Values estimated by a neural network for known or invented materials (not first-principles results):

Compound & Symmetry & Theory & Remark & Result \\
\hline
In0.5Al0.1875Ga0.3125As/Al0.25Ga0.75Sb on InP(001) & - & ML-HSE06 with spin–orbit coupling & this method failed a lab check & E_c(Al₀.₂₅Ga₀.₇₅Sb) - E_c(In₀.₅Al₀.₁₈₇₅Ga₀.₃₁₂₅As) 0.73 eV \\
La3CrCuSiS8 & P63 & ML-r²SCAN & - & shear modulus μ 33.0 GPa \\